Surrogate-model predictions

With ML-estimated HSE06, we obtain for the O_Te–V_Te complex carrying total charge +2 in zinc-blende CdTe a migration energy of 1.26 eV. With surrogate r2SCAN, we obtain for vacancy-mediated N diffusion in SiC (P63mc) (4H, on Si's site, paired with a vacancy of Si, charge -1) an energy barrier for diffusion (excluding formation) of 6.31 eV. With estimated HSE06, we obtain for interstitial Au atoms in the -1 charge state in orthorhombic YF3 a rate-limiting migration barrier of 0.91 eV. With ML-estimated DFT-HSE06, we obtain for vanadium hopping between interstitial positions in β-gallia (q=+1) a migration barrier of 0.82 eV. With ML-r2SCAN, we obtain for N on S moving with a neighbouring V_S in the +1 charge state in zinc-blende ZnS a long-range migration barrier of 2.04 eV. Calculations on substitutional Li on the Ni sublattice diffusing with a Ni vacancy in Ni (fcc) with ML-estimated r2SCAN yield a migration barrier of 1.14 eV. With ML-HSE06, we obtain for Te_O bound to a nearest-neighbour O vacancy in charge state +1 in wurtzite ZnO a migration energy of 2.58 eV. With ML-predicted HSE06, we obtain for nitrogen migration by the interstitial mechanism in HfO2 (Pca21) (polar orthorhombic, charge +3) a hopping barrier for long-range diffusion of 0.95 eV. With ML-r2SCAN, we obtain for C migration by the interstitial mechanism in InP (F-43m) (zinc-blende, charge -2) an activation energy for migration of 1.24 eV. With ML-predicted HSE06, we obtain for mobile interstitial Mo [+3] in Sc2O3 (Ia-3) (bixbyite) an activation energy for migration of 2.3 eV. With ML-estimated r2SCAN, we obtain for Mo on interstitial sites in charge state +1 in WSe2 (bulk 2H) a kinetic barrier to long-range diffusion of 1.35 eV. With ML-r2SCAN, we obtain for Nb on interstitial sites in charge state +2 in hafnon, HfSiO4 an activation energy for migration of 0.53 eV.